Neural-network predictions for real and hypothetical materials

At the ML-DFT-r2SCAN level, Va_Y^{0} in Y-V-Zn-Pt compound YVZn2Pt2 (P-42m, #111) (in the yttrium-rich limit) shows a ΔM_tot of 0.03 μ_B.

At the ML-DFT-r2SCAN level, Vac_C^{0} in WC (tungsten carbide) (P-6m2, #187) (in the carbon-rich limit) shows a ΔM_tot of 0.00 μ_B.

According to ML-DFT-r2SCAN, a neutral Pt vacancy in Pd4Pt4Sn (I4/mmm) (Pt-rich) has a ΔM_tot of 0.00 μ_B.

According to ML-DFT-r2SCAN, Vac_O^{0} in Al1 B1 Cs2 O8 Ti2 (I-42d, #122) (in the oxygen-rich limit) has a ΔM_tot of 0.00 μ_B.

According to ML-DFT-r2SCAN, a neutral C vacancy in Zr6GaC4 (Cmcm) (C-rich) has a ΔM_tot of 0.00 μ_B.

According to ML-DFT-r2SCAN, Vac_Cr^{0} in Sc2Cr2C3 (scandium chromium carbide) (C2/m, #12) (in the chromium-rich limit) has a ΔM_tot of 0.92 μ_B.

At the ML-DFT-r2SCAN level, a neutral Ru vacancy in Y4RuCu3 (P4/mmm) (Ru-rich) shows a ΔM_tot of 0.00 μ_B.

At the ML-r²SCAN+U level, Vac_F^{0} in CrHfF6 (chromium hafnium fluoride) (I4/mmm, #139) (in the fluorine-rich limit) shows a ΔM_tot of 1.05 μ_B.

At the ML-DFT-r2SCAN level, Vac_Mg^{0} in Mg2RuO4 (magnesium ruthenium oxide) (P2_1/c, #14) (in the magnesium-rich limit) shows a ΔM_tot of 1.47 μ_B.

At the ML-DFT-r2SCAN level, Vac_Ga^{0} in Zr-Ga compound Zr2Ga (I4/mcm, #140) (in the gallium-rich limit) shows a ΔM_tot of -0.01 μ_B.

At the ML-DFT-r2SCAN level, Vac_Si^{0} in WSi (tungsten silicide) (P2_13, #198) (in the silicon-rich limit) shows a ΔM_tot of -0.01 μ_B.

According to ML-DFT-r2SCAN, Vac_O^{0} in Li2W2O7 (lithium tungsten oxide) (P-1, #2) (in the oxygen-rich limit) has a ΔM_tot of 0.02 μ_B.

At the ML-DFT-r2SCAN level, a neutral Ga vacancy in In7Ga21Bi4O48 (C2/c) (Ga-rich) shows a ΔM_tot of 0.98 μ_B.

At the ML-DFT-r2SCAN level, Vac_Sc^{0} in ScHoO3 (scandium holmium oxide) (Ibca, #73) (in the scandium-rich limit) (remark: 4f moments left out) shows a ΔM_tot of 0.95 μ_B.

At the ML-DFT-r2SCAN level, a neutral Zr vacancy in Sr4Zr3O10 (I4/mmm) (Zr-rich) shows a ΔM_tot of 0.24 μ_B.

At the ML-DFT-r2SCAN level, Vac_O^{0} in B12 O19 Sr1 (P6_3/mmc, #194) (in the oxygen-rich limit) shows a ΔM_tot of -0.01 μ_B.

At the ML-DFT-r2SCAN level, Vac_Sn^{0} in Sn4Fe7Si6 (tin iron silicide) (Im-3m, #229) (in the tin-rich limit) shows a ΔM_tot of 0.39 μ_B.

According to ML-DFT-r2SCAN, Vac_Pt^{0} in Pt3Sb (platinum antimonide) (Pm-3m, #221) (in the platinum-rich limit) has a ΔM_tot of 0.00 μ_B.

At the ML-DFT-r2SCAN level, Vac_Se^{0} in Ca1 Mg9 O15 Se3 Si1 Ti3 (R-3, #148) (in the selenium-rich limit) shows a ΔM_tot of 0.00 μ_B.

At the ML-DFT-r2SCAN level, a neutral Ni vacancy in MgNbGa2Cu5Ni6 (Cm) (Ni-rich) shows a ΔM_tot of -0.01 μ_B.

According to ML-DFT-r2SCAN, Vac_Co^{0} in CoSi9 (cobalt silicide) (P-3m1, #164) (in the cobalt-rich limit) has a ΔM_tot of 0.00 μ_B.

At the ML-DFT-r2SCAN level, Vac_Hf^{0} in ordered Hf0.5Ti0.5O2 (P1, #1) (in the hafnium-rich limit) shows a ΔM_tot of 0.03 μ_B.

At the ML-DFT-r2SCAN level, Va_Ti^{0} in Ca1 O8 Ti1 V2 (C2/m, #12) (in the titanium-rich limit) shows a ΔM_tot of 1.32 μ_B.

At the ML-r²SCAN+U level, a neutral V vacancy in In3VO6 (R3) (V-rich) shows a ΔM_tot of 0.28 μ_B.